This document contains no calculations or measurements, only machine-learned estimates of what each named method would give. Some random noise has been added.

Within surrogate r2SCAN, the relaxed separation work (lower of the values for leaving the impurity on the film or on the substrate) for the W(110)/aluminium diboride-type ScB2(10-11) interface with 3.6 atoms of S per square nanometre (remark: not checked against measurements) comes to about 1.61 J/m².
Here the relaxed separation work for RuAl(110) deposited over 4.3e14 O atoms per square centimetre on MoB2(10-14) (rhombohedral MoB2 structure) (remark: not checked against measurements) is given by surrogate r2SCAN as 2.3 J/m2.
This section concerns the interface between CuAu(101) and C40-type TaSi2(11-21) containing 0.61 ML of F (remark: this method has passed no lab check, and failed one on pairs that react), whose film-substrate work of separation (including relaxation, with the impurity remaining on the surface where it is more stable) in surrogate r2SCAN+rVV10 is 0.46 J/m2.
Applied to WB(112) (α-MoB structure) coated with NiAl(110), with S at a dose of 1.3e15 cm^-2 at the boundary (remark: this method has passed no lab check, and failed one on pairs that react), surrogate r2SCAN+rVV10 gives the relaxed work of separation as about 1.99 J/m².
For the separation energy per unit area (after relaxation, impurity kept on the side that minimizes the energy) of Ta-ended aluminium diboride-type TaB2(0001) coated with Bi(0001), with O at an areal density of 2.4 nm^-2 at the boundary (remark: this method has passed no lab check, and failed one on pairs that react), surrogate r2SCAN+rVV10 yields 1.47 J/m².
